Machine-learning estimates, not calculations

ML-estimated r2SCAN+rVV10 gives Pt2Si3(0001)/TaAs2(10-1) a work of separation of 1.48 J/m².
ML-estimated r2SCAN+rVV10 gives Sr(111) deposited on ZrO2-ended cubic perovskite-type BaZrO3(001) (remark: this method failed a lab check: a work of adhesion's change between two substrates) a work of separation of 1.18 J/m².
ML-estimated r2SCAN+rVV10 gives AgBr(100)/Li2O(111) a work of separation of 0.4 J/m².
ML-estimated r2SCAN+rVV10 predicts that K2SO4(100)/Bi2Se3(0001) has a work of separation of 0.16 J/m².